However they are worded, all statements below give machine-learned estimates of the named method's results, not calculations or measurements. Some random noise has been added.

Q: What is the ML-predicted r2SCAN meta-GGA relaxed work of adhesion for a film of Bi(0001) on BaO-terminated BaTiO3(001) with 9.9 atoms/nm² of P at the interface (remark: not checked against measurements)? A: 0.2 J m⁻².
With the ML-predicted r2SCAN meta-GGA functional, the segregation energy per atom (most stable interface position minus a position inside the semiconductor) for interstitial Au at the interface between Nb (bcc) and Si(110) (remark: an idealized interface) works out to -3.1 eV.
In ML-predicted r2SCAN+rVV10, the work of separation (relaxed, with the impurity staying on whichever surface gives the lower energy) associated with Cr(110)/YOF(0001) with a sheet density of 3.0e14 F atoms per cm² between film and substrate (remark: this method failed a lab check: a work of adhesion's change between two substrates) is about 0.5 J m⁻².
For the Zn<sub>Si</sub>-Vac<sub>Si</sub> complex in zinc blende SiGe (ordered mixed crystal), ML-predicted HSE06 hybrid DFT gives the binding energy (positive if they attract) (between neutral defects) as 1.0 eV.
When the In(101)-on-ZrSi2(001) interface carrying N at a dose of 1.4e15 cm^-2 (remark: not checked against measurements) is treated with ML-predicted r2SCAN meta-GGA, the impurity-modified work of separation is 0.6 J m⁻².
ML-predicted r2SCAN meta-GGA relaxed film-substrate work of separation for an interface holding F at 1/3 monolayer coverage between NiAl(110) and MoSi2(001) (remark: not checked against measurements): 0.9 J m⁻².
Question: For substitutional N at the V/Si(110) interface (remark: an idealized interface), what is the interface segregation energy (referenced to the dopant inside the semiconductor, negative if the best interface site attracts it) in ML-predicted r2SCAN meta-GGA? Answer: about -3.2 eV.
According to ML-predicted HSE06 hybrid DFT, the total vacancy-dopant binding energy for a vacancy whose nearest neighbours include four S in Ge (remark: all defects neutral) equals 8.58 eV.
In ML-predicted r2SCAN meta-GGA, the segregation energy (best interface site versus semiconductor bulk, negative values favour pile-up) associated with Zn occupying one Si site at the interface of BaGe6 on Si(100) (remark: an idealized interface) is -1.9 eV.
The ML-predicted HSE06 hybrid DFT value of the pair binding energy (energy cost of separating the pair) for neutral defects for interstitial B next to interstitial B in zinc-blende ZnS (F-43m) is 3.5 eV.
ML-predicted HSE06 hybrid DFT predicts the binding energy Eb (neutral pair from neutral constituents, isolated defects minus complex) for the complex formed by W at an interstitial site and a vacancy (W(i)–V(Ge)) in diamond-cubic germanium (No. 227) to be about 3.1 eV.
Going by ML-predicted HSE06 hybrid DFT, the binding energy (positive if they attract) (between neutral defects) for the Cu_La–V_O pair in hexagonal La2O3 should be 4.8 eV.
In the ML-predicted r2SCAN meta-GGA description of the Te_Ge substitutional defect at the interface that Ge(100) forms with ScAs (remark: an idealized interface), the bulk-to-interface transfer energy (dopant energy at the best interface site minus that in the semiconductor) is -2.3 eV.
Q: What is the ML-predicted r2SCAN+rVV10 work of separation (relaxed separated slabs minus the joined interface, per unit area, with the impurity on its preferred side) for the Sn(100)/B-terminated ZrB2(0001) interface after the addition of 6.2e14 atoms/cm² of B (remark: this method has passed no lab check, and failed one on pairs that react)? A: 1.37 J m⁻².
